Rough figures, taken from calculations and perturbed at random.

For the Mg_B–Be_B complex in hexagonal boron nitride (remark: Be_B–Mg_B(+2) can rearrange into a lower defect; the host may rearrange around Be_B–Mg_B(+1)), approximate PBE0 gives the (+1/+2) charge transition level above the VBM as 1.1 eV.
The approximate PBE0 prediction for the (+1/+2) charge transition level above the VBM of the V_O–Cl_O complex in alpha-alumina is about 3.93 eV.
Next is the Mg_Si–B_C complex in 4H-silicon carbide (remark: B_C–Mg_Si can rearrange into a lower defect), where approximate HSE06 hybrid DFT puts the (-3/-2) charge transition level above the VBM at 3.1 eV.
Result for As on Ge's site in rutile GeO2 (P42/mnm), approximate HSE06 hybrid DFT level, (-1/+1) charge transition level above the VBM: 3.8 eV.
Going by approximate PBE0, the (-1/+1) charge transition level above the VBM for the Ti_Hf–N_O complex in polar orthorhombic hafnium oxide (Pca21) should be 2.40 eV.
Applied to the Ti_Mo–C_S complex in 2H-molybdenum disulfide, approximate HSE06 hybrid DFT gives the (-1/0) charge transition level above the VBM as 0.1 eV.
The (-1/0) charge transition level above the VBM that approximate r2SCAN meta-GGA assigns to the V_Ga–Si_Ga complex in gallium phosphide (remark: Si_Ga–v_Ga can rearrange into a lower defect) is about 0.18 eV.
With the approximate PBE0 functional, the (-1/0) charge transition level above the VBM for the point defect S_O in monoclinic hafnium oxide works out to 6.14 eV.
We report the approximate HSE06 hybrid DFT (-1/+1) charge transition level above the VBM for interstitial H in ZnTe (F-43m) as 1.3 eV.
The entry for the Si_N–B_Si complex in beta-silicon nitride (remark: B_Si–Si_N(0) can rearrange into a lower defect; B_Si–Si_N can rearrange into a lower defect) records the approximate HSE06 hybrid DFT (0/+1) charge transition level above the VBM as 1.14 eV.
Approximate HSE06 hybrid DFT predicts the (-1/+1) charge transition level above the VBM for interstitial H next to interstitial O in HfO2 (Pca21) to be 1.78 eV.
The approximate r2SCAN meta-GGA functional places the (-2/-1) charge transition level above the VBM for the point defect V_S in 2H-molybdenum disulfide (P63/mmc) at 1.7 eV.
With the approximate HSE06 hybrid DFT functional, the (-4/-2) charge transition level above the VBM for Ca on Zr's site next to Ca on Zr's site in monoclinic ZrO2 (P21/c) (remark: the host may rearrange around Ca_Zr–Ca_Zr(-2)) works out to 2.44 eV.
If you need the (-2/0) charge transition level above the VBM for the H_i–C_N complex in boron nitride (F-43m), approximate r2SCAN meta-GGA gives 4.58 eV.
